Machine-learning estimates, not calculations

Calculations on hexagonal BaAg₅(0001) grown on monoclinic MoO₂(100) with estimated r2SCAN+rVV10 yield a work of separation of 1.36 J/m².

Calculations on Al(001) bonded to Y₂Si₂O₇(110) (thortveitite structure) with estimated r2SCAN+rVV10 (remark: this method failed a lab check: a work of adhesion's change between two substrates) yield a work of separation of 0.92 J/m².

Calculations on cubic TiC(100) grown on cubic BP(100) with estimated r2SCAN+rVV10 (remark: this method failed a lab check: work of separation) yield a work of separation of 3.35 J/m².

Calculations on rhombohedral Ni₃Se₂(011̄2) grown on B1 ErAs(100) with estimated r2SCAN+rVV10 yield a work of separation of 0.88 J/m².

Calculations on tetragonal BaTe₃(100) grown on cubic Si(110) with estimated r2SCAN+rVV10 yield a work of separation of 1.12 J/m².

With estimated r2SCAN+rVV10, we obtain for hexagonal Mg(0001) grown on trigonal BaMg₂P₂(0001) (remark: this method failed a lab check: work of separation) a work of separation of 0.68 J/m².

With estimated r2SCAN+rVV10, we obtain for CuAu-type NbIr(110) grown on t-HfO₂(100) (remark: this method failed a lab check: work of separation) a work of separation of 2.32 J/m².

Calculations on A15 W(100) grown on orthorhombic NiGe(001) with estimated r2SCAN+rVV10 yield a work of separation of 3.97 J/m².

With estimated r2SCAN+rVV10, we obtain for cubic Li₂S(111) grown on rhombohedral B₆As(0001) a work of separation of 0.73 J/m².

Calculations on hexagonal Cd(101̄0) grown on cubic ScAl₃(110) with estimated r2SCAN+rVV10 yield a work of separation of 1.9 J/m².

With estimated r2SCAN+rVV10, we obtain for orthorhombic Cr₃C₂(001) grown on tetragonal InGaAs₂(100) [zincblende (110)] (remark: this method failed a lab check: work of separation) a work of separation of 2.49 J/m².

With estimated r2SCAN+rVV10, we obtain for Fm-3m Mg2Si(111) on P-421m BaTe3(100) a work of separation of 1.12 J/m².

With estimated r2SCAN+rVV10, we obtain for La(001) bonded to Ga₂O₃(010) (β-gallia structure) (remark: this method failed a lab check: a work of adhesion's change between two substrates) a work of separation of 3.2 J/m².

Calculations on cubic YPt₃(110) grown on cubic GeTe(100) with estimated r2SCAN+rVV10 (remark: this method failed a lab check: work of separation) yield a work of separation of 2.64 J/m².

Calculations on cubic PbS(111) grown on rhombohedral MgPdF₆(0001) with estimated r2SCAN+rVV10 yield a work of separation of 1.26 J/m².

Calculations on I4/mcm Fe2B(211) on I4/mmm Sm2O2Te(101) with estimated r2SCAN+rVV10 (remark: this method failed a lab check: work of separation) yield a work of separation of 1.52 J/m².